# Estimates from a network trained on simulations for materials that may not exist (not calculations)

a-Se-Te-Si-Ge (18 at.% Te, 9 at.% Si and 4 at.% Ge, balance Se) by ML-r2SCAN+rVV10 (remark: a learned potential made the glass) -> density 4.33 g/cm³
a-Se-S-P (42 at.% S and 15 at.% P, balance Se) by ML-r2SCAN+rVV10 (remark: a learned potential made the glass) -> density 3.01 g/cm³
amorphous niobium aluminum hafnium oxide (Al/(Nb+Al+Hf) = 0.4, Hf/(Nb+Al+Hf) = 0.17) by ML-r2SCAN+rVV10 (remark: a learned potential made the glass) -> density 4.98 g/cm³
amorphous silicon aluminum boron oxide (Al/(Si+Al+B) = 0.26, B/(Si+Al+B) = 0.1) by ML-r2SCAN+rVV10 (remark: a learned potential made the glass) -> density 2.30 g/cm³
amorphous Zn41Al36Si23 oxide by ML-r2SCAN+rVV10 (remark: a learned potential made the glass) -> density 3.72 g/cm³
amorphous Ge22Ga30Te48 by ML-r2SCAN+rVV10 (remark: a learned potential made the glass) -> density 5.37 g/cm³
a-SiBBaON (25.2 at.% Si, 6.7 at.% B, 5.2 at.% Ba, 57.2 at.% O and 5.7 at.% N) by ML-r2SCAN+rVV10 (remark: a learned potential made the glass) -> density 2.84 g/cm³
amorphous zinc gallium germanium oxide (Ga/(Zn+Ga+Ge) = 0.31, Ge/(Zn+Ga+Ge) = 0.13) by ML-r2SCAN+rVV10 (remark: a learned potential made the glass) -> density 5.22 g/cm³
amorphous Zr58Al25Mg17 oxide by ML-r2SCAN+rVV10 (remark: a learned potential made the glass) -> density 4.68 g/cm³
a-As-Se-Sb-Te (33 at.% Se, 18 at.% Sb and 13 at.% Te, balance As) by ML-r2SCAN+rVV10 (remark: a learned potential made the glass) -> density 5.06 g/cm³
a-S-Sb-Te (40 at.% Sb and 19 at.% Te, balance S) by ML-r2SCAN+rVV10 (remark: a learned potential made the glass) -> density 4.74 g/cm³
amorphous C43Y27Al21B9 oxide by ML-r2SCAN+rVV10 (remark: a learned potential made the glass) -> density 3.72 g/cm³
amorphous boron silicon phosphorus lithium oxide (Si/(B+Si+P+Li) = 0.38, P/(B+Si+P+Li) = 0.16, Li/(B+Si+P+Li) = 0.05) by ML-r2SCAN+rVV10 (remark: a learned potential made the glass) -> density 2.15 g/cm³
a-Sb-Se-In-Si (31 at.% Se, 20 at.% In and 6 at.% Si, balance Sb) by ML-r2SCAN+rVV10 (remark: a learned potential made the glass) -> density 5.64 g/cm³
amorphous hafnium aluminum zirconium oxide (Al/(Hf+Al+Zr) = 0.4, Zr/(Hf+Al+Zr) = 0.13) by ML-r2SCAN+rVV10 (remark: a learned potential made the glass) -> density 6.89 g/cm³
amorphous Nb33La33Ga19Ni15 by ML-r²SCAN (remark: a learned potential made the glass) -> density 7.17 g/cm³